Estimated by a model fitted to DFT

cubic Li₂AgSb(110) covered by hexagonal beryllium oxide (112̄0) by estimated r2SCAN+rVV10 → W_sep 0.57 J/m^2
orthorhombic diniobium carbide (100) covered by tetragonal Zr₅Te₄(110) by estimated r2SCAN+rVV10 → W_sep 2.21 J/m^2